Estimated by a model fitted to DFT

## Pm-3m BaNbO3(110)/Fm-3m Ir(111) interface
ML-r2SCAN+rVV10 results
work of separation: 2.22 J/m²